# Values estimated by a neural network for real and hypothetical materials (not first-principles results)

[ML-r2SCAN] fcc Ag, Fe at infinite dilution: heat of solution from its element = 1.2 eV
[ML-r2SCAN with HSE06 band edges] MoNi₄/ZnS(110) Schottky junction (remark: this method failed a lab check): electron barrier = 1.4 eV